# Properties predicted by machine learning for known or invented materials

We ran ML-r²SCAN on orthorhombic KNbS6 [Pnma] and found that its ε(0) is 8.6.
We ran ML-r²SCAN+rVV10 on Se2Ge (10-10) (P-62m) with a rhombohedral PdCoO2 (0001) overlayer (remark: this method failed a lab check) and found that its interfacial work of separation is 2.91 J m-2.